A fitted model's guesses for materials that may not exist (not first-principles results).

ML-r²SCANh predicts that triclinic Ag16PbMn8Ge7S32 (P1) has a volume of 22 Å³ per atom. ML-DFT-r2SCAN predicts that rhombohedral Ca2Zn16Al (R3m) has a volume of 16 Å³ per atom.